Q: What does ML-HSE give for cubic Bi2P2O7 in #227?
A: The predicted band gap is 2.84 eV.

Q: What does ML-r2SCAN+rVV10 give for the tetragonal TaRu(101)/cubic NaCl(100) interface (remark: this method failed a lab check)?
A: The work of separation is 0.60 J/m².

Q: What does ML-r2SCAN+rVV10 give for NiTe3 (2L) (remark: this method failed a lab check)?
A: The work of separation is 0.532 J/m².

Task: estimate the ML-r2SCAN+rVV10 with HSE06 band edges result for a N_Se center in hexagonal tungsten diselenide (WSe2) in #194 (remark: further charges may be stable).
Answer: transition level above valence band (0/-1) 0.28 eV

Task: estimate the ML-r²SCAN result for amorphous B85Hf15 oxide (remark: a learned potential made the glass).
Answer: static dielectric constant 5.20

Q: What does ML-r²SCAN give for Hf3W on a-SiO2 (remark: a learned potential made the glass; this method failed a lab check)?
A: The effective work function is 3.65 eV.

Task: estimate the ML-HSE result for the (10-11) trigonal BeSi9C10 surface in #157 (from the bulk band edges).
Answer: ionization energy 6.03 eV

Q: What does ML-HSE give for cubic CeFeP2 in #212?
A: The predicted band gap is 0.00 eV.

Q: What does ML-r2SCAN with HSE06's shift give for glassy Si0.59Zn0.29Ba0.12O1.59 (remark: a learned potential made the glass; this method failed a lab check)?
A: The predicted Tauc gap is 4.84 eV.

Task: estimate the ML-r²SCAN result for a ScSi/AlAs(001) stack.
Answer: interface energy 0.06 J/m²

Task: estimate the ML-r2SCAN+rVV10 result for Ba2MgSe3 in Pnma.
Answer: electron effective mass 0.49 electron masses

Task: estimate the ML-r²SCAN result for a neutral V_N center in tetragonal ZrTa2N in #129 (nitrogen chemical potential at its upper limit).
Answer: formation energy 3.81 eV

Task: estimate the ML-r²SCAN result for the (100) orthorhombic RhSbO4 surface in #74.
Answer: ionization energy 5.94 eV

Task: estimate the ML-r2SCAN+rVV10 result for a neutral V_Se center in monoclinic BaBiKSe3 in #11 (selenium chemical potential at its upper limit).
Answer: formation energy 2.43 eV

Q: What does ML-r2SCAN+rVV10 give for Nb2OsSe2 (2L) (remark: this method failed a lab check)?
A: The work of separation is 0.401 J/m².

Task: estimate the ML-r2SCAN+rVV10 result for the orthorhombic YGe(010)/face-centered cubic Au(111) interface (remark: this method failed a lab check).
Answer: work of separation 2.41 J/m²